compound  method  valence offset (film less substrate) [eV]
CaS(100) (Fm-3m)/Bi2GeO5(110) (Cmc2_1) heterostructure, lattice match 2  ML-r2SCAN+rVV10 with HSE06 band edges  1.31